Estimates for ideal, clean interfaces

pentatungsten trisilicide (110) (I4/mcm) on copper(I) iodide (11-20) (P6_3mc) by estimated r2SCAN+rVV10 (remark: this method failed a lab check: work of separation) -> work of separation 1.4 J m-2
chromium (100) (Im-3m) on vanadium monoboride (010) (Cmcm) by estimated r2SCAN+rVV10 -> work of separation 6.7 J m-2